# Surrogate-model predictions for materials that may not exist (not first-principles results)

Calculations on monoclinic Ba$_{2}$B$_{2}$Pd$_{7}$Pt$_{5}$ [C2/m, monoclinic] with ML-r2SCAN meta-GGA yield an absorption of a small sphere in water (400 to 700 nm) of 17.2 μm²/μm³.
With ML-r2SCAN meta-GGA, we obtain for tetragonal EuOs$_{4}$B$_{4}$ [P4$_{2}$/n, tetragonal] a formation energy with spin-orbit coupling of -0.36 eV/atom.
Calculations on a N$_{\mathrm{S}}$ center in tetragonal MnZnS$_{2}$ [P$\bar{4}$m2, tetragonal] with ML-HSE06 hybrid DFT (remark: further charges may be stable) yield a transition level below conduction band (0/-1) of 2.58 eV.
With ML-r2SCAN meta-GGA, we obtain for tetragonal Ta$_{4}$V$_{3}$FePd$_{24}$ [P4/mmm, tetragonal] an interband ε2 (0.75 eV) of 30.9.
Calculations on triclinic Mg$_{2}$Ge$_{4}$N$_{3}$O$_{10}$ [P$\bar{1}$, triclinic] (at 300 K) with ML-r2SCAN meta-GGA yield a lattice thermal conductivity (c) of 4.6 W/(m K).
Calculations on triclinic C$_{10}$H$_{22}$PSi [P$\bar{1}$, triclinic] with ML-r2SCAN+rVV10 shifted to the HSE06 gap yield a birefringence at 589 nm of 0.072.
With ML-r2SCAN+rVV10, we obtain for orthorhombic LaRh(010) covered by hexagonal WB$_{2}$(10$\bar{1}$2) a shortest distance across of 2.27 Å.
Calculations on Pm2Zn2Se4S [R3m] with ML-r2SCAN+rVV10 and r2SCAN yield a mean longitudinal polar phonon of 25.8 meV.
With ML-r2SCAN meta-GGA, we obtain for hexagonal CaHfGe$_{3}$ [P6$_{3}$/mmc, hexagonal] a volume of 21.1 Å³ per atom.
Calculations on orthorhombic Er$_{2}$Cu$_{3}$Si [Pmm2, orthorhombic] with ML-r2SCAN meta-GGA yield a width of hyperbolic range of 0.000 eV.
With ML-r2SCAN and r2SCAN+rVV10, we obtain for hexagonal Sc$_{2}$Al$_{2}$Te$_{3}$S$_{3}$ [P6$_{3}$22, hexagonal] a birefringence of 0.261.
Calculations on orthorhombic Ce$_{3}$O$_{3}$S$_{2}$ [Pnma, orthorhombic] with ML-r2SCAN meta-GGA yield a spin polarisation at Fermi level of 99 %.
With ML-r2SCAN+rVV10, we obtain for tetragonal Ca$_{4}$ZnSe$_{3}$ [I4/mmm, tetragonal] a reflectance (450 nm) of 18.9 %.
With ML-r2SCAN+rVV10, we obtain for the interface between Co(0001) and W$_{2}$B(101) (remark: this method failed a lab check) a work of adhesion (at most twice the metal's surface energy) of 4.77 J/m².
With ML-r2SCAN meta-GGA, we obtain for orthorhombic V$_{2}$Be$_{3}$Si [Cmcm, orthorhombic] a lowest plasma frequency of 2.13 eV.
With ML-r2SCAN meta-GGA, we obtain for Zn4Au3Sn [Pmm2] an elastic constant (C11) of 128 GPa.
With ML-r2SCAN meta-GGA, we obtain for Ti2Nb2Mo3 [C2/m] a cohesive energy of 5.70 eV/atom.
With ML-r2SCAN+rVV10, we obtain for cubic TaN(100) covered by hexagonal PdTe(10$\bar{1}$0), lattice match 2 a contact potential of 1.85 eV.
With ML-r2SCAN meta-GGA, we obtain for orthorhombic SrTiAl$_{5}$ZnCr [Cmc2$_{1}$, orthorhombic] a bulk over shear modulus of 1.41.
Calculations on triclinic BeAlON [P$\bar{1}$, triclinic] with ML-HSE06 hybrid DFT yield a magnetic moment of 0.000 μB per atom.
Calculations on monoclinic Sc$_{2}$SnS$_{4}$ [C2/m, monoclinic] with ML-HSE06 hybrid DFT yield an estimated least direct gap with spin-orbit coupling of 1.70 eV.
Calculations on Ba vacancy in Ba3(AsO4)2 [R-3m] (in the growth that favours it most) with ML-r2SCAN with HSE06 band edges (remark: further charges may be stable) yield a formation energy with Fermi level at valence band top (charge -1) of 4.32 eV.
Calculations on hexagonal Ir$_{2}$RhCuZn$_{4}$ [P$\bar{6}$m2, hexagonal] with ML-r2SCAN meta-GGA yield an elastic constant (C33) of 308 GPa.
With ML-r2SCAN meta-GGA, we obtain for monoclinic Cu$_{3}$Co$_{2}$PuS$_{6}$ [C2/m, monoclinic] a distance to the next valence band of its spin of 0.026 eV.